Machine-learning estimates, not calculations

estimated r²SCAN+rVV10 gives Fm-3m PtIn2(110) on P63/mcm Hf5Si3(10-10) an interfacial work of separation of 3.1 J m-2. estimated r²SCAN+rVV10 gives tetragonal TaRu (101) on a cubic PrHg (110) substrate an interfacial work of separation of 2.8 J m-2. estimated r²SCAN+rVV10 gives Fm-3m PrH2(111) on Fm-3m CaS(100) (remark: this method failed a lab check: work of separation) an interfacial work of separation of 0.5 J m-2. estimated r²SCAN+rVV10 gives tetragonal Zr2Si (001) on a cubic LaSb (100) substrate an interfacial work of separation of 2.1 J m-2. estimated r²SCAN+rVV10 gives orthorhombic MoP2 (111) on a cubic YbHg (111) substrate an interfacial work of separation of 2 J m-2. estimated r²SCAN+rVV10 predicts that tetragonal Ta3B2 (111) on a tetragonal Zr2Ni (110) substrate has an interfacial work of separation of 4.7 J m-2. estimated r²SCAN+rVV10 gives P63/mcm Zr5Si3(10-10) on I4/mmm TaNi2(001) an interfacial work of separation of 4.4 J m-2. estimated r²SCAN+rVV10 gives orthorhombic BaCu2Se2 (101) on an InSe (0001) (P63/mmc) substrate an interfacial work of separation of 0.3 J m-2. estimated r²SCAN+rVV10 gives Fm-3m NaCl(100) on Pnma SrHfO3(010) an interfacial work of separation of 1.2 J m-2. estimated r²SCAN+rVV10 predicts that La (111)/Y2Si2O7 (110) (thortveitite structure) (remark: this method failed a lab check: a work of adhesion's change between two substrates) has an interfacial work of separation of 1.2 J m-2. estimated r²SCAN+rVV10 predicts that cubic YAg (111) on a monoclinic ZnSiO3 (100) substrate (remark: this method failed a lab check: work of separation) has an interfacial work of separation of 3.2 J m-2. estimated r²SCAN+rVV10 gives rhombohedral Bi (0001) on a rhombohedral RbHoS2 (10-14) substrate (remark: this method failed a lab check: work of separation) an interfacial work of separation of 0.3 J m-2. estimated r²SCAN+rVV10 gives rhombohedral CdCN2 (01-12) on a hexagonal ZnO (11-20) substrate an interfacial work of separation of 0.7 J m-2. estimated r²SCAN+rVV10 predicts that tetragonal AgGaS2 (101) on a cubic Ba2MgWO6 (100) substrate has an interfacial work of separation of 1.1 J m-2. estimated r²SCAN+rVV10 predicts that hexagonal Sr (0001) on a tetragonal ZrSiS (001) substrate has an interfacial work of separation of 1.5 J m-2. estimated r²SCAN+rVV10 gives cubic Cs2TeCl6 (110) on an orthorhombic BaMgF4 (010) substrate an interfacial work of separation of 0.2 J m-2. estimated r²SCAN+rVV10 gives hexagonal TaSi2 (10-11) on a cubic Cu (110) substrate an interfacial work of separation of 3.3 J m-2. estimated r²SCAN+rVV10 predicts that cubic YbIn (110) on a rhombohedral MoB2 (10-11) substrate has an interfacial work of separation of 3.1 J m-2. estimated r²SCAN+rVV10 predicts that cubic ZnTe (111)A on a monoclinic Ba2Bi2O5 (10-1) substrate has an interfacial work of separation of 0.6 J m-2. estimated r²SCAN+rVV10 gives hexagonal Zr (0001) on an orthorhombic FeP2 (010) substrate (remark: this method failed a lab check: work of separation) an interfacial work of separation of 3.9 J m-2. estimated r²SCAN+rVV10 predicts that tetragonal TiAl3 (001) on an orthorhombic Ir2Si (100) substrate has an interfacial work of separation of 5.5 J m-2. estimated r²SCAN+rVV10 gives tetragonal NdSF (001) on a tetragonal HfSiO4 (101) substrate an interfacial work of separation of 1 J m-2. estimated r²SCAN+rVV10 predicts that Tl (0001)/MoO2 (010) (tugarinovite structure) (remark: this method has passed no lab check, and failed one on pairs that react) has an interfacial work of separation of 0.7 J m-2. estimated r²SCAN+rVV10 predicts that cubic PrB6 (111) on a rhombohedral Ti8C5 (0001) substrate has an interfacial work of separation of 4 J m-2. estimated r²SCAN+rVV10 predicts that hexagonal NiSb (10-11) on a cubic YH2 (111) substrate has an interfacial work of separation of 2 J m-2. estimated r²SCAN+rVV10 predicts that orthorhombic Ni2Ge (100) on a cubic LaNi2 (100) substrate has an interfacial work of separation of 3 J m-2. estimated r²SCAN+rVV10 predicts that Tl(0001) on AlN(11−20) (wurtzite structure) (remark: this method failed its lab check) has an interfacial work of separation of 0.7 J m-2. estimated r²SCAN+rVV10 predicts that hexagonal Be (10-10) on a cubic LaZn (100) substrate has an interfacial work of separation of 2.9 J m-2. estimated r²SCAN+rVV10 predicts that tetragonal MoSi2 (110) on an orthorhombic CoAsS (010) substrate (remark: this method failed a lab check: work of separation) has an interfacial work of separation of 1.8 J m-2. estimated r²SCAN+rVV10 predicts that I4/mcm Cr5B3(001) on Pna21 ZnGeN2(010) (remark: this method failed a lab check: work of separation) has an interfacial work of separation of 4.5 J m-2. estimated r²SCAN+rVV10 predicts that rhombohedral HgIn (10-14) on a cubic BaF2 (110) substrate (remark: this method failed a lab check: work of separation) has an interfacial work of separation of 0.5 J m-2. estimated r²SCAN+rVV10 gives P-3m1 SrZn2P2(0001) on Cmcm AgCuS(100) an interfacial work of separation of 0.8 J m-2.